# Output of a DFT surrogate for materials that may not exist

ML-r2SCAN+rVV10 run on MnAl15Ag12As4 (R3m) finished: shear modulus = 32.6 GPa
ML-r2SCAN meta-GGA run on trigonal Ti2Cr4Ge3C3 (P-3m1, no. 164) finished: shear modulus = 98 GPa
ML-r2SCAN+rVV10 run on Sr3InP3 (Pnma) finished: shear modulus = 28.8 GPa
ML-r2SCAN meta-GGA run on orthorhombic Zn2SiO4 (Pnma, no. 62) finished: shear modulus = 36.8 GPa
ML-r2SCAN+rVV10 run on triclinic Fe2Au5As3 (P1, no. 1) finished: shear modulus = 20.9 GPa
ML-r2SCAN meta-GGA run on tetragonal Rh2AuBi2 (P4/mbm, no. 127) finished: shear modulus = 25.7 GPa
ML-r2SCAN meta-GGA run on monoclinic ordered Cs3UAg3Sn0.5Ge0.5As4 (P2_1/c, no. 14) finished: shear modulus = 12.8 GPa
ML-r2SCAN meta-GGA run on tetragonal Sc4Se5 (I4/mmm, no. 139) finished: shear modulus = 47.8 GPa
ML-r2SCAN+rVV10 run on triclinic BaAuGaSe3 (P-1, no. 2) finished: shear modulus = 12.6 GPa
ML-r2SCAN meta-GGA run on orthorhombic AcZn2 (Imma, no. 74) finished: shear modulus = 17.5 GPa
ML-r2SCAN meta-GGA run on tetragonal YRh2Ge2 (P4/nmm, no. 129) finished: shear modulus = 40.6 GPa
ML-r2SCAN+rVV10 run on tetragonal Y2CuAu (I4/mcm, no. 140) finished: shear modulus = 22.4 GPa